# Surrogate-model predictions for materials that may not exist (not calculations)

glassy ZrScAlOx (Zr:Sc:Al = 58:23:19) by ML-r2SCAN (remark: a learned potential made the glass) → static relative permittivity εr 20.4
glassy AlZrInOx (Al:Zr:In = 57:28:15) by ML-r2SCAN (remark: a learned potential made the glass) → static relative permittivity εr 13.6
glassy SiPBYOx (Si:P:B:Y = 67:14:14:5) by ML-r2SCAN (remark: a learned potential made the glass) → static relative permittivity εr 4.29
glassy niobium silicon oxide (Si/(Nb+Si) = 0.24) by ML-r2SCAN (remark: a learned potential made the glass) → static relative permittivity εr 15.9
glassy TaLaZrOx (Ta:La:Zr = 42:33:25) by ML-r2SCAN (remark: a learned potential made the glass) → static relative permittivity εr 21.9
glassy Ta–Te–Se (10 at.% Ta, 37 at.% Te and 53 at.% Se) by ML-r2SCAN (remark: a learned potential made the glass) → static relative permittivity εr 21.2
glassy SiLaAlOx (Si:La:Al = 66:27:7) by ML-r2SCAN (remark: a learned potential made the glass) → static relative permittivity εr 8.9
glassy ZnWAlOx (Zn:W:Al = 68:22:10) by ML-r2SCAN (remark: a learned potential made the glass) → static relative permittivity εr 12.6
amorphous Hf70Sc19Al11 oxide by ML-r2SCAN (remark: a learned potential made the glass) → static relative permittivity εr 18.4
glassy ZnGaHfOx (Zn:Ga:Hf = 67:23:10) by ML-r2SCAN (remark: a learned potential made the glass) → static relative permittivity εr 13.4
amorphous Si35Zr30Ba20La15 oxide by ML-r2SCAN (remark: a learned potential made the glass) → static relative permittivity εr 13.9
glassy Hf-La-Al-O-N (cation ratio Hf:La:Al = 77:18:5, N/(N+O) = 0.5) by ML-r2SCAN (remark: a learned potential made the glass) → static relative permittivity εr 24.3
glassy Y-Hf-O-N (cation ratio Y:Hf = 53:47, N/(N+O) = 0.09) by ML-r2SCAN (remark: a learned potential made the glass) → static relative permittivity εr 19.8
amorphous Sn81In11Lu8 oxide by ML-r2SCAN (remark: a learned potential made the glass) → static relative permittivity εr 14.9
amorphous In56Zr23Sn14Zn7 oxide by ML-r2SCAN (remark: a learned potential made the glass) → static relative permittivity εr 17.5
glassy Hf-Mg-Y-O-N (cation ratio Hf:Mg:Y = 62:19:19, N/(N+O) = 0.3) by ML-r2SCAN (remark: a learned potential made the glass) → static relative permittivity εr 20.5
glassy niobium tantalum oxide (Ta/(Nb+Ta) = 0.4) by ML-r2SCAN (remark: a learned potential made the glass) → static relative permittivity εr 22.0
amorphous Si62H23N15 at 2.093 g/cm³ by ML-r2SCAN (remark: a learned potential made the glass) → static relative permittivity εr 11.3
glassy LaHfPbSiOx (La:Hf:Pb:Si = 46:27:22:5) by ML-r2SCAN (remark: a learned potential made the glass) → static relative permittivity εr 22.3
amorphous Ir81Si19 oxide by ML-r2SCAN (remark: a learned potential made the glass) → static relative permittivity εr 11.7
glassy ZrH (atomic ratio Zr:H = 60:40, 2.191 g/cm3) by ML-r2SCAN (remark: a learned potential made the glass) → static relative permittivity εr 16.4
glassy germanium hafnium oxide (Hf/(Ge+Hf) = 0.41) by ML-r2SCAN (remark: a learned potential made the glass) → static relative permittivity εr 10.8
glassy ZnNbInSnOx (Zn:Nb:In:Sn = 28:27:23:22) by ML-r2SCAN (remark: a learned potential made the glass) → static relative permittivity εr 17.6
amorphous Ag24Se67Te9 by ML-r2SCAN (remark: a learned potential made the glass) → static relative permittivity εr 21.7
amorphous Al46In34Se20 oxide by ML-r2SCAN (remark: a learned potential made the glass) → static relative permittivity εr 11.1
amorphous La57Ga39Ge4 oxide by ML-r2SCAN (remark: a learned potential made the glass) → static relative permittivity εr 19.4
glassy HfZrBOx (Hf:Zr:B = 65:28:7) by ML-r2SCAN (remark: a learned potential made the glass) → static relative permittivity εr 19.7
glassy LaSiOx (La:Si = 74:26) by ML-r2SCAN (remark: a learned potential made the glass) → static relative permittivity εr 20.2
glassy NbBiOx (Nb:Bi = 64:36) by ML-r2SCAN (remark: a learned potential made the glass) → static relative permittivity εr 27.7
glassy germanium tin oxide (Sn/(Ge+Sn) = 0.33) by ML-r2SCAN (remark: a learned potential made the glass) → static relative permittivity εr 8.8
amorphous Hf75Fe18Si7 oxide by ML-r2SCAN (remark: a learned potential made the glass) → static relative permittivity εr 17.4
glassy InAlLaSrOx (In:Al:La:Sr = 65:21:9:5) by ML-r2SCAN (remark: a learned potential made the glass) → static relative permittivity εr 15.3